# Approximate values from a learned model for possibly hypothetical materials (not simulated directly)

Crystal & Functional & Remark & Young's modulus E [GPa] \\
\hline
amorphous Sn49In30N21 oxide & ML-r2SCAN+rVV10 & a learned potential made the glass & 109 \\
amorphous BaPS (atomic ratio Ba:P:S = 25:44:31) & ML-r2SCAN+rVV10 & a learned potential made the glass & 30.1 \\
amorphous Sn16Sr9S75 & ML-r2SCAN+rVV10 & a learned potential made the glass & 21.7 \\
amorphous Zr64Nb36 oxide & ML-r2SCAN+rVV10 & a learned potential made the glass & 116 \\
amorphous P$_{22.7}$Sr$_{10.2}$O$_{67.1}$ & ML-r2SCAN+rVV10 & a learned potential made the glass & 46.1 \\
amorphous GeSiTe (atomic ratio Ge:Si:Te = 3:6:91) & ML-r2SCAN+rVV10 & a learned potential made the glass & 18.5 \\
amorphous Y72B21Nb7 & ML-r2SCAN & a learned potential made the glass; the modulus is about 15% above a fully relaxed glass's & 45.8 \\
amorphous Sc$_{17.4}$Zr$_{17.1}$Sr$_{2.6}$O$_{62.9}$ & ML-r2SCAN+rVV10 & a learned potential made the glass & 131 \\
amorphous NiCoB (atomic ratio Ni:Co:B = 44:41:15) & ML-r2SCAN & a learned potential made the glass; the modulus is about 15% above a fully relaxed glass's & 144 \\
amorphous Si57In28N15 oxynitride with 13% N & ML-r2SCAN+rVV10 & a learned potential made the glass & 95 \\
amorphous Ge$_{20.4}$Ga$_{11.3}$Sn$_{3.5}$O$_{64.8}$ & ML-r2SCAN+rVV10 & a learned potential made the glass & 72 \\
amorphous Zn84Ti9W7 oxide & ML-r2SCAN+rVV10 & a learned potential made the glass & 88 \\